pretty sure the ML-estimated volume per atom of RbSmSbF is 27 Å³ per atom

pretty sure the ML-estimated volume per atom of Re₃Te₇Cl₇ is 28 Å³ per atom

pretty sure the ML-estimated volume per atom of LiH₇Pd₂Ru is 8.3 Å³ per atom

pretty sure the ML-estimated volume per atom of Sc6HgNO14 is 12.6 Å³ per atom

pretty sure the ML-estimated volume per atom of Sr4TeBr6 is 32 Å³ per atom

pretty sure the ML-estimated volume per atom of cubic YSiPd₃ (Pm3̄m) is 16.6 Å³ per atom

pretty sure the ML-estimated volume per atom of Cs₂NaGaF₆ is 16.6 Å³ per atom

pretty sure the ML-estimated volume per atom of KNaSiO3 is 13.9 Å³ per atom

pretty sure the ML-estimated volume per atom of LiGeO₃ is 9.5 Å³ per atom